ML estimates.

crystal  space group  case  method  remark  result
melt-quenched amorphous boron silicon oxynitride (Si/(B+Si) = 0.18, N/(N+O) = 0.08)  -  -  ML-r²SCAN with HSE06's shift  a learned potential made the glass; this method failed a lab check  estimated Tauc optical gap 6.41 eV
Ge1 Ni2 Se4  Fd-3m  (111) surface plane  ML-r2SCAN  -  surface energy per unit area 0.51 J m⁻²
GeI4  C2/m  -  ML-HSE06  -  estimated Eg 2.29 eV
Ba6 Ga2 O9  I4/m  neutral vacant oxygen site (VO), O-rich limit  ML-r²SCAN+rVV10  -  formation energy 4.62 eV
interface of KTa0.5Nb0.5O3 with KTa0.25Sb0.75O3, coherently strained to (001)-oriented LaScO3  -  -  an ML model of a dielectric-dependent hybrid + spin-orbit coupling  this method failed a lab check  band offset CBM(second layer) − CBM(first layer) -0.82 eV
Cl7 Cs1 Dy2  Pnma  -  ML-r²SCAN+rVV10  4f levels left out  estimated Eg 5.00 eV
amorphous Sb92Sc8 oxide  -  -  ML-r2SCAN  a learned potential made the glass  estimated band gap including tail states 2.42 eV
interface of SrHfO3 with KTa0.75Nb0.25O3, coherently strained to (001)-oriented PrScO3  -  -  an ML model of a dielectric-dependent hybrid + spin-orbit coupling  this method failed a lab check  band offset CBM(second layer) − CBM(first layer) -2.60 eV
F6 Hg1 Pb1  R-3  (10-14) surface plane, from the bulk band edges  ML-r2SCAN  -  ionization potential 9.49 eV
Pb3 Se4  R-3m  (0001) surface plane  ML-r²SCAN+rVV10  -  E_vac − EF 5.76 eV
interface of β-Al0.75In0.25GaO3 with β-AlGaO3, coherently strained to (001)-oriented β-Al0.5Ga1.5O3  -  -  an ML model of a dielectric-dependent hybrid + spin-orbit coupling  this method failed a lab check  band offset VBM(first layer) − VBM(second layer) 0.11 eV
Ni3Sn4/Ga2AsSb(001) metal-semiconductor junction  -  -  ML-r²SCAN with HSE06 band edges  this method failed a lab check  Schottky barrier Φn 0.18 eV
InP/Al0.75Ga0.25As0.3125Sb0.6875 on InP(001)  -  -  ML-HSE06 + spin-orbit coupling  this method failed a lab check  band offset VBM(first layer) − VBM(second layer) -0.75 eV
VB(111) (CrB type) with a Ru(0001) overlayer  -  -  ML-r²SCAN+rVV10  this method failed a lab check  interfacial work of separation 5.41 J m⁻²
monolayer GaS on PdBi2  -  -  ML-r²SCAN+rVV10  -  work of separation without relaxation 0.25 J m⁻²
Si6As6S17  R3c  temperature: 300  ML-r2SCAN  -  lattice contribution to the thermal conductivity at 300 K (directional average, single isotope per element, r2SCAN + BTE) 0.82 W m⁻¹ K⁻¹